A fitted model's guesses for materials that may not exist

[ML-r²SCAN] Cd2Nb2O7 (Fd-3m), (110) surface: valence band maximum below the vacuum level = 6.2 eV